Approximate values from a learned model for real and hypothetical materials (not calculations)

InCrF4 (space group C2/c) by ML-DFT (r2SCAN) => electron band mass 2.2 m_e
Ca2NdGdFe4O11 (space group R3m) by ML-r2SCAN+U => electron band mass 4 m_e
Na2Co(SeO4)2·2H2O (space group P21/c) by ML-r2SCAN+U => electron band mass 0.6 m_e
Ba3Na3Co2F15 (space group R3) by ML-r2SCAN+U => electron band mass 48 m_e
Rb2FeF4 (space group I4/mmm) by ML-r2SCAN+U => electron band mass 0.5 m_e
Cr6FeBi3O24 (space group P21/c) by ML-HSE06 with spin-orbit coupling where it matters => electron band mass 5 m_e
Sr6MgW4O18 (space group P1) by ML-r2SCAN+U => electron band mass 4 m_e
BaNd2BeO5 (space group P21/c) by ML-DFT (r2SCAN) => electron band mass 1.4 m_e
SrZrF6 (space group R-3) by ML-DFT (r2SCAN) => electron band mass 7 m_e
C22H22Y4NiO4 (space group P-1) by ML-r2SCAN+rVV10 => electron band mass 7 m_e
BaV(AsO4)2 (space group P-1) by ML-r2SCAN+U => electron band mass 12 m_e
In7GaV8O28 (space group C2) by ML-r2SCAN+U => electron band mass 5 m_e